Wherever a method is named below, the value is a machine-learned estimate of what it would give, not a calculation or measurement. Some random noise has been added.

Density functional theory with estimated r2SCAN puts the segregation energy (final minus initial energy as the dopant leaves the semiconductor interior for the best interface site) for one Te atom in place of a host Ge atom at the interface of ZrGe2 (C49) on Ge(110) (remark: an idealized interface) at -2.2 eV.
Our estimated HSE06 estimate of the defect-pair binding energy for zinc-blende ZnSe containing Si on the Zn sublattice and a single Pt interstitial as nearest neighbours (remark: all defects neutral) is 1.50 eV.
The value we adopt for the estimated r2SCAN relaxed separation work (lower of the values for leaving the impurity on the film or on the substrate) of the In(101)/ZrSi2(001) (C49 structure) interface after the addition of 7.3e14 C atoms per square centimetre (remark: not checked against measurements) is 0.84 J/m2.
Checked the estimated HSE06 pairwise binding energy for the first-neighbour pair formed by the La_Ga substitutional defect and the Cl-on-P substitution in GaP (remark: all defects neutral) and got about 1.4 eV.
In the estimated HSE06 description of substitutional Ru on the Si site and one Pt atom in place of a host Ge atom on neighbouring sites in SiGe, the neutral-pair binding energy is 0.1 eV.
Q: What is the estimated HSE06 pair binding energy (energy of the isolated neutral defects minus that of the neutral pair) for the first-neighbour pair formed by an empty Mo lattice site and a single Sr atom replacing Te in monolayer MoTe2? A: 2.4 eV.
Our estimated r2SCAN+rVV10 estimate of the work of separation (relaxed, with the impurity staying on whichever surface gives the lower energy) for an overlayer of In(101) on Al-ended aluminium diboride-type AlB2(0001) with a sheet density of 5.7e14 B atoms per cm² at the buried interface (remark: this method has passed no lab check, and failed one on pairs that react) is 0.7 J/m2.
[estimated r2SCAN+rVV10] The film-substrate work of separation (including relaxation, with the impurity remaining on the surface where it is more stable) for Mo(110) on ScB2(10-11) (aluminium diboride structure) with 1.1e15 atoms/cm² of N where the two meet (remark: this method has passed no lab check, and failed one on pairs that react) is 3.8 J/m².
Result for an extra Ti atom on the monolayer and a single Au adatom on neighbouring sites in monolayer WSe2, estimated HSE06 level, pair binding energy (energy of the isolated neutral defects minus that of the neutral pair): 2.75 eV.
In estimated r2SCAN, the segregation energy (negative when the best interface site is more stable than a site inside the semiconductor) associated with the Zr_i defect located at the Si(001)/Er (hcp) boundary (remark: an idealized interface) is about -1.4 eV.
Evaluating the relaxed separation work for polar orthorhombic hafnia-type ZrO2(100) coated with Ni(001), with an amount of Cl equivalent to 2/3 ML at the boundary (remark: not checked against measurements) with estimated r2SCAN gives 0.49 J/m2.
The estimated HSE06 value of the pair binding energy (neutral charge states, negative if unbound) for the Sc_i defect paired with H occupying one S site at nearest-neighbour distance in MoS2 (P63/mmc) is 1.49 eV.
Checked the estimated r2SCAN segregation energy (dopant energy at the best interface site minus that inside the semiconductor) for C on the Si sublattice at the Si(110) face beneath a layer of CuS2 (remark: an idealized interface) and got -0.6 eV.
